Pr3PdGa5O14 (space group P321, #150), absolute temperature 300 K by ML-r2SCAN meta-GGA -> isotopically pure lattice thermal conductivity 1.2 W/(m K)
BeCd2Br6 (space group Pnnm, #58), absolute temperature 300 K by ML-r²SCAN+rVV10 -> isotopically pure lattice thermal conductivity 0.6 W/(m K)
Al3MoSe3S2 (space group P2_1/c, #14), absolute temperature 300 K by ML-r²SCAN+rVV10 -> isotopically pure lattice thermal conductivity 11 W/(m K)
BaY2SiN4 (space group Cmcm, #63), absolute temperature 300 K by ML-r2SCAN meta-GGA -> isotopically pure lattice thermal conductivity 8 W/(m K)
Ag2Pr2TeSe3 (space group C2) by ML-r²SCAN+rVV10 -> isotropic average of the lattice thermal conductivity tensor at 300 K without isotopic disorder (phonon Boltzmann equation, r2SCAN meta-GGA) 0.7 W/(m K)
Ca4Y3Al9Ga4P16O4 (space group Fdd2, #43), temperature: 300 by ML-r2SCAN meta-GGA -> isotropic average of the lattice thermal conductivity tensor at 300 K without isotopic disorder (phonon Boltzmann equation, r2SCAN meta-GGA) 3.2 W/(m K)
Ca3Mg5Zn2F20 (space group I4/mcm), at 300 K by ML-r2SCAN meta-GGA -> isotopically pure lattice thermal conductivity 3 W/(m K)
Dy4B6O15 (space group C2/c), temperature: 300 by ML-r2SCAN meta-GGA -> isotropic average of the lattice thermal conductivity tensor at 300 K without isotopic disorder (phonon Boltzmann equation, r2SCAN meta-GGA) 4 W/(m K)